Rough figures, taken from calculations and perturbed at random.

Q: What is the approximate HSE06 hybrid DFT (2-/3-) charge transition level below the CBM for a C-on-O substitution neighboring a F-on-O substitution in ordered Hf$_{0.5}$Zr$_{0.5}$O$_{2}$ (#7, ordered alloy structure)? A: about 0.46 eV.
Applied to a Ca-on-Al substitution neighboring a Hf-on-Al substitution in α-Al$_{2}$O$_{3}$ (#167), approximate HSE06 hybrid DFT gives the (2+/+) charge transition level below the CBM as about 8.08 eV.
For O on the N site neighboring a missing N atom in sinoite (Si$_{2}$N$_{2}$O) (remark: O_N–v_N(+4) can rearrange into a lower defect; O_N–v_N(+4) may not be converged; at or just beyond a band edge in HSE06), the (4+/2+) charge transition level below the CBM expected from approximate HSE06 hybrid DFT is 6.27 eV.
For Pt on Si's site in diamond cubic Si (Fd-3m), we find the approximate HSE06 hybrid DFT (0/-) charge transition level below the CBM to be about 0.28 eV.
